| Crystal | Space group | Method | Shear elastic modulus [GPa] |
|---|---|---|---|
| CuNa2Sb | #63 | ML-r²SCAN+rVV10 | 17 |
| BiAsO3 | P21 | ML-r2SCAN | 20 |